Estimates, from a fitted model

# ML-estimated band gap E_g [eV]
tetragonal Cu2.0295Ag0.0205Mn0.98Sn0.99Se4 [I-42m, No. 121] = 1.2
Pb0.5Sr0.5Se = 1.5
tetragonal In0.97Ga0.03Te0.92 [P4/nmm, No. 129] = 0.42
ScMn2C10BrO10 = 3.8
K2Ge2Hg3O8 = 3.0
Cs2Ba4Ge2Se5S4 = 2.8
K0.2Ag0.8F = 3.1
RhSe6Br3 = 1.4